Values estimated by a neural network for possibly hypothetical materials (not calculations):

a-Y$_2$O$_3$–SiO$_2$–Sc$_2$O$_3$ (46.2 mol% Y$_2$O$_3$, 48.5 mol% SiO$_2$, 5.3 mol% Sc$_2$O$_3$) by ML-HSE06 (remark: a learned potential made the glass) => predicted E$_{gap}$ (incl. tail states) 5.46 eV
NaO$_{12}$S$_2$V$_3$ in P6$_3$ by ML-HSE06 => predicted energy band gap 3.00 eV
Pd$_4$Pt$_4$Zn in I4/mmm, (110) face by ML-r2SCAN => surface formation energy 1.78 J/m²
BiTe$_3$Y in R3m by ML-r²SCAN+rVV10 (remark: without LO-TO splitting) => highest phonon wavenumber at q = 0 (without LO–TO splitting) 179 cm-1
Ba$_3$Cl$_2$O$_5$Tb$_2$ in I4/mmm, (101) face by ML-r²SCAN+D4 => surface formation energy 0.75 J/m²
Al$_x$Ga$_{1-x}$N (x = 0.1875)–In$_x$Ga$_{1-x}$N (x = 0.25) heterointerface, strained to Al$_{0.375}$Ga$_{0.625}$N (0001) by ML-HSE06 + SOC (remark: this method failed a lab check) => VBM of Al$_{0.1875}$Ga$_{0.8125}$N relative to In$_{0.25}$Ga$_{0.75}$N -0.46 eV
Be$_3$MgS$_4$ in I-42m, (001) face by ML-r²SCAN+rVV10 => surface formation energy 0.98 J/m²
Ba3Ru2P4 in Fdd2 by ML-r2SCAN => ΔH$_f$ -0.97 eV atom⁻¹